Estimates, from a fitted model

Columns: ML-estimated lattice constant a [Å]; ML-estimated volume per atom [Å³/atom]; ML-estimated Debye temperature θ_D [K]; ML-estimated bulk modulus [GPa]; ML-estimated formation enthalpy per atom [eV/atom]
Pt1.9Mn0.1Ge (P-62m) = 7.3 15.3 205 197 -0.44
Cs3Re3S4Br4 (Fm-3m) = 11.3 32 118 13.4 -1.1
YbSiPd (P-62c) = 7.0 18.1 234 112 -0.9
Hf2TiNi5Sn2 (P4/mbm) = 6.8 15.0 296 152 -0.55
Ti2CrB2Rh5 (P4/mbm) = 9.2 12.6 423 247 -0.64
Sr2NaOsO6 (Fm-3m) = 7.4 13.2 350 102 -2.2
LiBe4P3 (R-3m) = 3.61 13.0 688 74 -0.53
Ca4SnO6 (R-3c) = 9.1 13.3 511 115 -3.0
Pt0.8Ag0.2 (Fm-3m) = 4.89 15.2 245 238 0.02
Sr0.144Ca0.816Ru4Sb11.94 (Im-3) = 9.4 24 268 99 -0.32
Hf0.6Sr0.4O2 (P42/nmc) = 5.50 13.1 451 162 -3.5
AgCO (R3m) = 7.5 13.8 228 47.5 -0.30
MgZrNi2Te2 (I-42d) = 6.9 19.5 270 80 -0.70
YTi10V2 (I4/mmm) = 7.4 17.9 327 98 -0.03
EuFeSO (P4/nmm) = 4.05 17.7 288 71 -2.0
Ba3Yb5 (I4/mcm) = 7.7 47 110 13.9 -0.11